ML-DFT (r2SCAN) predicts that NbCu9Zn2 in P4/mmm, No. 123 has a mean interband ε2 from 800 to 2500 nm of 54.1.
ML-DFT (r2SCAN) predicts that Ba3Ni3Zn in I-4m2, No. 119 has a mean interband ε2 from 800 to 2500 nm of 29.1.
ML-DFT (r2SCAN) predicts that YPd14Au in P4/mmm, No. 123 has a mean interband ε2 from 800 to 2500 nm of 48.8.
ML-DFT (r2SCAN) predicts that Ba2PdO4 in I4cm, No. 108 has a mean interband ε2 from 800 to 2500 nm of 4.0.
ML-DFT (r2SCAN) gives La4Mg4Sb3Pt in Pmmm, No. 47 a mean interband ε2 from 800 to 2500 nm of 18.4.
ML-DFT (r2SCAN) predicts that LaFeRuZn in F-43m, No. 216 has a mean interband ε2 from 800 to 2500 nm of 46.0.
ML-DFT (r2SCAN) predicts that HfPd6Cu in P4/mmm, No. 123 has a mean interband ε2 from 800 to 2500 nm of 32.4.
ML-DFT (r2SCAN) predicts that Ba4MgIn3 in P4/mmm, No. 123 has a mean interband ε2 from 800 to 2500 nm of 27.3.
ML-DFT (r2SCAN) predicts that Y6TiSn6Pd6Pt11 in P-62m, No. 189 has a mean interband ε2 from 800 to 2500 nm of 35.9.
ML-DFT (r2SCAN) gives TaRuAl in Pnma, No. 62 a mean interband ε2 from 800 to 2500 nm of 35.8.
ML-DFT (r2SCAN) predicts that Fe5Rh2Te in I4/mmm has a mean interband ε2 from 800 to 2500 nm of 41.0.
ML-DFT (r2SCAN) gives YbRu2As2 in I4/mmm a mean interband ε2 from 800 to 2500 nm of 25.5.
ML-r2SCAN+rVV10 gives Ca3Cu2Ge2Sb4 in P-3m1, No. 164 a mean interband ε2 from 800 to 2500 nm of 4.1.
ML-DFT (r2SCAN) predicts that Y2CrSn2 in Immm, No. 71 has a mean interband ε2 from 800 to 2500 nm of 22.1.
ML-DFT (r2SCAN) predicts that YCr3Ga2C2 in P3m1, No. 156 has a mean interband ε2 from 800 to 2500 nm of 30.6.
ML-DFT (r2SCAN) predicts that Cu4Ag3Zn2 in C2/m, No. 12 has a mean interband ε2 from 800 to 2500 nm of 19.8.